Within an ML model of a dielectric-dependent hybrid + spin-orbit coupling, the KNbₓSb₁₋ₓO₃ (x = 0.75)–SrₓCa₁₋ₓSnO₃ (x = 0.5) heterointerface, (001) orientation, at the in-plane lattice constant of BiScO₃ (remark: this method failed a lab check) is found to have an E_c(second layer) - E_c(first layer) of 0.8 eV. the sodium niobate–calcium metagermanate heterointerface, (001) orientation, at the in-plane lattice constant of NdScO₃ was studied in an ML model of a dielectric-dependent hybrid + spin-orbit coupling (remark: this method failed a lab check), where its E_c(second layer) - E_c(first layer) equals 0.1 eV. the potassium tantalate–CaₓPb₁₋ₓSnO₃ (x = 0.5) heterointerface, (001) orientation, at the in-plane lattice constant of CaZr₀.₅Ti₀.₅O₃ was studied in an ML model of a dielectric-dependent hybrid + spin-orbit coupling (remark: this method failed a lab check), where its E_c(second layer) - E_c(first layer) equals 0.5 eV. β-Al1.25In0.5Ga0.25O3/β-Al0.75Ga1.25O3 on β-In0.25Ga1.75O3(001) was studied in an ML model of a dielectric-dependent hybrid + spin-orbit coupling (remark: this method failed a lab check), where its E_c(second layer) - E_c(first layer) equals 0.1 eV. Within an ML model of a dielectric-dependent hybrid + spin-orbit coupling, LaSc0.75In0.25O3/Ba0.5Sr0.5GeO3 on SrTiO3(001) (remark: this method failed a lab check) is found to have an E_c(second layer) - E_c(first layer) of -4.0 eV. the LaₓY₁₋ₓScO₃ (x = 0.5)–K₀.₅Ag₀.₅Ta₀.₇₅Nb₀.₂₅O₃ heterointerface, (001) orientation, at the in-plane lattice constant of LSAT was studied in an ML model of a dielectric-dependent hybrid + spin-orbit coupling (remark: this method failed a lab check), where its E_c(second layer) - E_c(first layer) equals -3.0 eV. Sr0.5Ca0.5Hf0.25Sn0.75O3/PbGeO3 on SrTiO3(001) was studied in an ML model of a dielectric-dependent hybrid + spin-orbit coupling (remark: this method failed a lab check), where its E_c(second layer) - E_c(first layer) equals -3.3 eV. BaSnO3/LaSc0.5In0.5O3 on LaYO3(001) was studied in an ML model of a dielectric-dependent hybrid + spin-orbit coupling (remark: this method failed a lab check), where its E_c(second layer) - E_c(first layer) equals 3.8 eV.